Machine-learning estimates, not calculations

Al2O3 (aluminium oxide) (R-3c, rhombohedral), Cr_i migration, corundum, +2 charge state by surrogate r2SCAN meta-GGA → migration barrier 3.62 eV
Au (gold) (Fm-3m, cubic), vacancy-assisted diffusion of substitutional cobalt on gold sites, fcc by surrogate r2SCAN meta-GGA → migration barrier 0.72 eV
ZrO2 (P42/nmc), Co migration by the interstitial mechanism, tetragonal, charge +3 by ML-estimated HSE06 hybrid DFT → migration barrier 2.75 eV
ZnS (F-43m), Ru migration by the interstitial mechanism, zinc-blende, charge 0 by ML-r2SCAN meta-GGA → migration barrier 0.98 eV
BeO (beryllia) (P6_3mc, hexagonal), S_i migration, wurtzite, +2 charge state by surrogate r2SCAN meta-GGA → migration barrier 2.24 eV
Cu2O (dicopper oxide) (Pn-3m, cubic), Cr_i migration, cuprite, +1 charge state by ML-estimated HSE06 hybrid DFT → migration barrier 0.57 eV
SnO (stannous oxide) (P4/nmm, tetragonal), vacancy-assisted diffusion of substitutional arsenic on oxygen sites, tetragonal, +1 charge state by estimated r2SCAN meta-GGA → migration barrier 1.65 eV
TaC (Fm-3m), P migration by the vacancy mechanism, rock-salt, on C's site, paired with a vacancy of C by ML-r2SCAN meta-GGA → migration barrier 3.76 eV
SnO2 (P42/mnm), Cd migration by the vacancy mechanism, rutile, on Sn's site, paired with a vacancy of Sn, charge -6 by ML-estimated r2SCAN meta-GGA → migration barrier 2.1 eV
InP (F-43m), Al migration by the vacancy mechanism, zinc-blende, on In's site, paired with a vacancy of In, charge -3 by estimated HSE06 hybrid DFT → migration barrier 2.35 eV
GaP (gallium(III) phosphide) (F-43m, cubic), vacancy-assisted diffusion of substitutional carbon on phosphorus sites, zinc-blende, -2 charge state by ML-r2SCAN meta-GGA → migration barrier 2.67 eV
C (carbon) (Fd-3m, cubic), O_i migration, diamond-cubic, neutral by ML-predicted r2SCAN meta-GGA → migration barrier 3.35 eV